Estimates, from a fitted model

# ML-estimated elastic constant C11 [GPa]; ML-estimated thermal conductivity [W/(m K)]
NbRu0.7712C0.1928: 404 15.7
Sc2AlIn2Sb2As3: 99 2.02
Pt0.9Co0.1O: 319 9.6
KLiCdCl4: 31.9 0.94
RbFeBr3: 28.4 0.81
Ti0.7Y0.3O1.909: 245 2.87
MoCeCu: 127 9.6
ErCO3: 220 2.94
CoCl: 70 3.85
Zn0.5Hg0.5S: 97 1.43
ZrPt4Rh: 355 22.2
KLuF4: 106 2.98
Na6C2O7: 88 2.67
Al2.18Re0.8O4: 342 8.0
LiAuSeCl8: 15.8 0.74
Hf0.1Zr0.9C0.94: 465 28.5
Ni3O: 257 24.2
TlZnF3: 127 1.75
RbPH2C2O6: 45.3 1.59
Al0.752Fe0.048Co6.32W0.88: 280 19.6
Mn0.32Zn0.68O: 192 6.8
Hf0.85Zr0.15: 172 22.1
Cd2Ge: 90 12.1
Ho3Sc2Fe3O12: 272 4.50
NaPrSe2: 80 2.26
WTaFe: 413 14.0
Te2Sn: 58 1.66
TiCoNi: 247 12.8
Sr0.91Zn0.09O: 167 2.88
Cu3Fe: 162 77
HfAu0.93Al1.07: 252 13.0
Cs0.1Pd0.9: 174 27.4